Learned estimates of DFT results for possibly hypothetical materials (not calculations)

1. a-ZrO2 covered by Hf3Tl: ML-r2SCAN meta-GGA (remark: a learned potential made the glass) unrelaxed W_sep 3.24 J/m^2
2. PtHf on amorphous ZrO2: ML-r2SCAN meta-GGA (remark: a learned potential made the glass; this method failed a lab check) WF_eff 3.78 eV